All results below come from a machine-learned surrogate that estimates what the named method would give; none is a calculation or measurement. Some random noise has been added.

If you need the pair binding energy (neutral charge states, negative if unbound) for a single W interstitial in the first coordination shell of Ga at a site normally held by In in zinc-blende InP, ML-HSE06 gives about 0.6 eV.
Our ML-HSE06 estimate of the neutral-state binding energy for substitutional Sr on the Ti site with an interstitial H atom as its nearest neighbour in TiO2 (I41/amd) is 3.9 eV.
The defect-pair binding energy that ML-HSE06 assigns to a pair of adjacent defects in cubic BN comprising an interstitial B atom and a single N vacancy (remark: all defects neutral) is 6.6 eV.
The ML-HSE06 functional places the binding energy (separated minus paired, all defects neutral) for substitutional Se on the S site immediately neighbouring interstitial Sc in bulk 2H-WS2 at 0.3 eV.
Entry for the 1NN complex of one Ta atom in an interstitial position with a single Nb interstitial in SnO2 (P42/mnm): ML-HSE06 pair binding energy (energy of the isolated neutral defects minus that of the neutral pair) = about 0.1 eV.
Applied to ZrO2 containing a single B interstitial and an extra Li atom between lattice sites as nearest neighbours, ML-HSE06 gives the pair binding energy (energy of the isolated neutral defects minus that of the neutral pair) as about 0.35 eV.
In the ML-HSE06 description of the 1NN complex of the V_Te defect with substitutional Be on the Te site in monolayer MoTe2, the binding energy (drop in energy from two distant neutral defects to one neutral pair) is 0.4 eV.
Method: ML-HSE06; property: defect-defect binding energy; structure: a single Nb interstitial and one S atom in place of a host C atom on neighbouring sites in 4H-SiC (remark: all defects neutral); value: 1.0 eV.
Result for the Cd_In substitutional defect and interstitial Na in adjacent positions in the In2O3 (Ia-3) lattice, ML-HSE06 level, pair binding energy (energy of the isolated neutral defects minus that of the neutral pair): about 2.6 eV.
The ML-HSE06 data give the pairing energy (isolated neutral defects minus neutral pair, positive if bound) for a pair of adjacent defects in BN (F-43m) comprising a single Cl atom replacing N and Ti at an interstitial site as 1.15 eV.
For a pair of adjacent defects in InGaAs2 (P-4m2) comprising F on the As sublattice and the Pd_i defect, ML-HSE06 gives the complex binding energy (sum of the two neutral formation energies minus that of the neutral pair) as 1.8 eV.
Within the ML-HSE06 approximation, the defect-pair binding energy (all species neutral, positive for attraction) for a single Re atom replacing In next to a single Pd interstitial in In2O3 (Ia-3) takes the value 0.6 eV.
